formula  symmetry  method  result
La8CoRh3  R-3m  ML-DFT (r2SCAN)  absolute spin polarisation at the Fermi level 7.0 %
CaP3Te4  Cmmm  ML-DFT (r2SCAN)  atomic volume 29.2 Å³/atom